Formula & Symmetry & Method & Resistivity times mean free path along best axis [×10⁻¹⁶ Ω m²] \\
\hline
Mg$_{3}$Ga$_{5}$Ag$_{24}$Pt$_{6}$ & P4/mmm & ML-r²SCAN & 12.9 \\
La$_{2}$CaMg$_{3}$Sn$_{4}$ & I4$_{1}$/amd & ML-r²SCAN & 25.9 \\
BaSnPdZn & Cmmm & ML-r2SCAN+rVV10 & 14.7 \\
Y12Cu5Al & Immm & ML-r²SCAN & 31.8 \\
Ti$_{3}$NbZn$_{8}$ & R3m & ML-r²SCAN & 19.3 \\
Ti$_{3}$PTe$_{3}$ & P6$_{3}$/m & ML-r²SCAN & 33.5 \\
ZrPd$_{6}$Pt & P4/mmm & ML-r²SCAN & 10.9 \\
Ag$_{5}$Au$_{5}$In & P-1 & ML-r²SCAN & 10.5 \\